| Compound | Symmetry | Method | Result |
|---|---|---|---|
| MgZn2-type HoRe2 | - | ML-r²SCAN | daylight through a 10 nm film 17.3 % |
| orthorhombic PbBi2S4 (001)/tetragonal BaTiO3 (100) heterostructure | - | ML-r2SCAN+rVV10 with HSE06 band edges | conduction offset (film less substrate) -0.36 eV |
| ScTiGa3Ni5 | I4/mmm | ML-r²SCAN | interband ε2 (3 eV) 15.6 |
| KNa5AlAs3 | P-1 | ML-r2SCAN + spin-orbit coupling | conduction spin splitting 0.0 meV |